Estimated by a model fitted to DFT

Pm-3m HoMg(100) on Im-3m V(100) | ML-estimated r2SCAN+rVV10 | work of separation 2.79 J m-2